Estimated by a model fitted to DFT

surrogate r2SCAN predicts that Alᵢ diffusion in zinc blende ZnTe (q = +1) has a migration barrier of 1.03 eV.
surrogate r2SCAN gives Cl migration by the interstitial mechanism in MgO (Fm-3m) (rock-salt, charge -1) a migration barrier of 1.08 eV.
estimated r2SCAN predicts that the Lu–vacancy pair moving on the Co sublattice in fluorite-type CoSi₂ has a migration barrier of 2.75 eV.
estimated r2SCAN predicts that the C–vacancy pair moving on the Ni sublattice in fcc Ni has a migration barrier of 1.17 eV.
ML-predicted r2SCAN gives Cd migration by the vacancy mechanism in GaN (P63mc) (wurtzite, on Ga's site, paired with a vacancy of Ga, charge -4) a migration barrier of 2.18 eV.
estimated r2SCAN predicts that Pdᵢ diffusion in α-quartz GeO₂ (q = +1) has a migration barrier of 0.47 eV.
estimated r2SCAN gives Sc migration by the interstitial mechanism in Y2O3 (Ia-3) (bixbyite, charge +1) a migration barrier of 1.65 eV.
ML-estimated r2SCAN gives the N–vacancy pair moving on the Si sublattice in C54 TiSi₂ a migration barrier of 1.2 eV.
surrogate r2SCAN predicts that Kᵢ diffusion in hexagonal BN (q = +1) has a migration barrier of 0.27 eV.
ML-r2SCAN gives Beᵢ diffusion in cuprite Cu₂O (q = +2) a migration barrier of 0.63 eV.
ML-estimated HSE06 predicts that Heᵢ diffusion in zinc blende InP (q = 0) has a migration barrier of 0.79 eV.
ML-predicted HSE06 gives Zr migration by the interstitial mechanism in GaSb (F-43m) (zinc-blende, charge +2) a migration barrier of 1.68 eV.